- SiGe (Ge content 93.75%)/SiSn (Sn content 6.25%) heterojunction, pseudomorphic on Si0.75Ge0.25(110): ML-HSE06+SOC (remark: this method failed a lab check) band offset CBM(Si0.9375Sn0.0625) − CBM(Si0.0625Ge0.9375) -0.3 eV
- InGaAs (In content 56.25%)/In0.0625Al0.25Ga0.6875Sb heterojunction, pseudomorphic on In0.25Al0.75Sb(001): ML-HSE06+SOC (remark: this method failed a lab check) band offset CBM(In0.0625Al0.25Ga0.6875Sb) − CBM(In0.5625Ga0.4375As) 1.0 eV
- Al0.75Ga0.25As0.25Sb0.75/In0.125Ga0.875As0.125Sb0.875 heterojunction, pseudomorphic on GaAs(001): ML-HSE06+SOC (remark: this method failed a lab check) band offset CBM(In0.125Ga0.875As0.125Sb0.875) − CBM(Al0.75Ga0.25As0.25Sb0.75) 0.0 eV
- In0.5Al0.5P/In0.125Al0.0625Ga0.8125As on AlAs0.875P0.125(001): ML-HSE06+SOC (remark: this method failed a lab check) band offset CBM(In0.125Al0.0625Ga0.8125As) − CBM(In0.5Al0.5P) -0.2 eV
- SiGe (Ge content 43.75%)/Al0.1875Ga0.8125As0.5P0.375Sb0.125 heterojunction, pseudomorphic on Ge(001): ML-HSE06+SOC (remark: this method failed a lab check) band offset CBM(Al0.1875Ga0.8125As0.5P0.375Sb0.125) − CBM(Si0.5625Ge0.4375) 0.5 eV
- Ge/Si0.84375Ge0.15625 on GaAs(001): ML-HSE06+SOC (remark: this method failed a lab check) band offset CBM(Si0.84375Ge0.15625) − CBM(Ge) -0.6 eV
- ZnCdSe (Zn content 31.25%)/GaAsSb (Sb content 68.75%) heterojunction, pseudomorphic on In0.5Al0.5As(001): ML-HSE06+SOC (remark: this method failed a lab check) band offset CBM(GaAs0.3125Sb0.6875) − CBM(Zn0.3125Cd0.6875Se) 0.5 eV
- InAlAs (In content 50%)/Zn0.1875Mg0.8125S0.3125Se0.4375Te0.25 heterojunction, pseudomorphic on Zn0.3125Mg0.6875Se(001): ML-HSE06+SOC (remark: this method failed a lab check) band offset CBM(Zn0.1875Mg0.8125S0.3125Se0.4375Te0.25) − CBM(In0.5Al0.5As) 0.3 eV
- InGaN (In content 37.5%)/ZnO heterojunction, pseudomorphic on GaN(0001): ML-HSE06+SOC (remark: this method failed a lab check) band offset CBM(ZnO) − CBM(In0.375Ga0.625N) 0.6 eV
- InAs/Al0.5625Ga0.4375As0.3125P0.6875 on GaAs(001): ML-HSE06+SOC (remark: this method failed a lab check) band offset CBM(Al0.5625Ga0.4375As0.3125P0.6875) − CBM(InAs) 0.7 eV
- InP/Hg0.25Mg0.75S on InP(001): ML-HSE06+SOC (remark: this method failed a lab check) band offset CBM(Hg0.25Mg0.75S) − CBM(InP) 0.2 eV
- In0.5Al0.0625Ga0.4375As/In0.25Ga0.75As0.8125Sb0.1875 on GaAs(110): ML-HSE06+SOC (remark: this method failed a lab check) band offset CBM(In0.25Ga0.75As0.8125Sb0.1875) − CBM(In0.5Al0.0625Ga0.4375As) 0.1 eV
- In0.125Al0.875Sb/AlAs on GaAs(110): ML-HSE06+SOC (remark: this method failed a lab check) band offset CBM(AlAs) − CBM(In0.125Al0.875Sb) 0.4 eV
- GaAsP (P content 81.25%)/InAlP (In content 37.5%) heterojunction, pseudomorphic on GaAs(001): ML-HSE06+SOC (remark: this method failed a lab check) band offset CBM(In0.375Al0.625P) − CBM(GaAs0.1875P0.8125) -0.1 eV
- In0.125Al0.875As0.5625Sb0.4375/In0.625Al0.375As on GaSb(001): ML-HSE06+SOC (remark: this method failed a lab check) band offset CBM(In0.625Al0.375As) − CBM(In0.125Al0.875As0.5625Sb0.4375) -0.6 eV
- GaAsSb (Sb content 93.75%)/In0.875Al0.125As0.1875P0.8125 heterojunction, pseudomorphic on GaAs0.4375Sb0.5625(110): ML-HSE06+SOC (remark: this method failed a lab check) band offset CBM(In0.875Al0.125As0.1875P0.8125) − CBM(GaAs0.0625Sb0.9375) -0.4 eV